Machine-learning estimates, not calculations

surrogate r2SCAN+rVV10 gives BaSrTi2O6 (100) [perovskite (110)] with a ZrB2 (10-11) overlayer (remark: this method failed a lab check: work of separation) a work of separation of 1.8 J m-2.
surrogate r2SCAN+rVV10 gives I4/mmm TiAl3(001) on Pnma K2SO4(001) (remark: this method failed a lab check: work of separation) a work of separation of 0.4 J m-2.
surrogate r2SCAN+rVV10 predicts that PrSF (001) with a Cr (110) overlayer (remark: this method failed a lab check: work of separation) has a work of separation of 1.8 J m-2.
surrogate r2SCAN+rVV10 gives SrHfO3 (010) with a ThSe (100) overlayer (remark: this method failed a lab check: work of separation) a work of separation of 1.5 J m-2.
surrogate r2SCAN+rVV10 gives LuIr2 (100) with a VN (100) overlayer a work of separation of 2.5 J m-2.
surrogate r2SCAN+rVV10 gives Ca4Sb2O (001) with a tetragonal MoO2 (001) overlayer (remark: this method failed a lab check: work of separation) a work of separation of 1.7 J m-2.
surrogate r2SCAN+rVV10 gives Sr3SiO (100) with an YRh2 (110) overlayer (remark: this method failed a lab check: work of separation) a work of separation of 2.2 J m-2.
surrogate r2SCAN+rVV10 gives MoP (10-11) with a TaB (001) overlayer a work of separation of 5.9 J m-2.
surrogate r2SCAN+rVV10 predicts that F-43m ZnTe(110) on P63/mmc Sc2O2S(0001) has a work of separation of 0.2 J m-2.
surrogate r2SCAN+rVV10 gives orthorhombic perovskite-type NaTaO3 (010) covered by Li (110) (remark: this method failed a lab check: a work of adhesion's change between two substrates) a work of separation of 1 J m-2.
surrogate r2SCAN+rVV10 gives YPd3 (110) with a SrHg (100) overlayer a work of separation of 2.8 J m-2.
surrogate r2SCAN+rVV10 gives R-3m PdCoO2(0001) on Pnma Cd2GeAs4(100) (remark: this method failed a lab check: work of separation) a work of separation of 3 J m-2.
surrogate r2SCAN+rVV10 predicts that Pm-3m YB6(110) on Im-3m Nb(110) has a work of separation of 4.3 J m-2.
surrogate r2SCAN+rVV10 predicts that I4/mcm Ir3Si(101) on Pm-3m ErMg(111) has a work of separation of 4.4 J m-2.
surrogate r2SCAN+rVV10 gives BAs (110) with a Ti3AlN (110) overlayer (remark: this method failed a lab check: work of separation) a work of separation of 3.3 J m-2.
surrogate r2SCAN+rVV10 gives BiSe2 (10-1) with a Nb4N5 (100) overlayer (remark: this method failed a lab check: work of separation) a work of separation of 1.3 J m-2.
surrogate r2SCAN+rVV10 predicts that AlAs (110) with a LiBr (110) overlayer has a work of separation of 0.8 J m-2.
surrogate r2SCAN+rVV10 gives NbAs2 (20-1) with a Ru (0001) overlayer a work of separation of 3.6 J m-2.
surrogate r2SCAN+rVV10 predicts that NaCl (110) with a ScPtSb (110) overlayer has a work of separation of 0.5 J m-2.
surrogate r2SCAN+rVV10 gives MgSiAs2 (001) with a SrO (100) overlayer a work of separation of 0.5 J m-2.
surrogate r2SCAN+rVV10 predicts that CoPt (001) with a Pt2Ge (10-10) overlayer has a work of separation of 3.9 J m-2.
surrogate r2SCAN+rVV10 gives SrTa2O6 (001) with a VRh3 (110) overlayer (remark: this method failed a lab check: work of separation) a work of separation of 1.8 J m-2.
surrogate r2SCAN+rVV10 gives Ta-terminated 211 MAX-type Ta2AlC (0001) covered by Nb (110) (remark: this method has passed no lab check, and failed one on pairs that react) a work of separation of 5.3 J m-2.
surrogate r2SCAN+rVV10 predicts that LiPd (0001) with a TaB2 (10-11) overlayer has a work of separation of 2.8 J m-2.
surrogate r2SCAN+rVV10 gives P6/mmm CoSn(20-21) on P6/mmm TaB2(0001) a work of separation of 3.9 J m-2.
surrogate r2SCAN+rVV10 gives V (110) with a TaP (103) overlayer a work of separation of 4.5 J m-2.
surrogate r2SCAN+rVV10 predicts that monoclinic tungsten trioxide-type WO3 (001) covered by Mg (0001) (remark: this method failed a lab check: a work of adhesion's change between two substrates) has a work of separation of 1.9 J m-2.
surrogate r2SCAN+rVV10 predicts that SnO2 (100) with a Ru7B3 (11-20) overlayer (remark: this method failed a lab check: work of separation) has a work of separation of 2.6 J m-2.
surrogate r2SCAN+rVV10 predicts that Os (0001) with a Ti2GaN (0001) overlayer has a work of separation of 5.8 J m-2.
surrogate r2SCAN+rVV10 gives Li (111) with a FeCo (110) overlayer a work of separation of 2.3 J m-2.
surrogate r2SCAN+rVV10 gives monoclinic HfZrO4 (001) [ferroelectric hafnia (100)] with a NdAlO3 (11-20) overlayer a work of separation of 2.1 J m-2.
surrogate r2SCAN+rVV10 predicts that Ta2Se3 (10-1) with a LaTe (100) overlayer has a work of separation of 1 J m-2.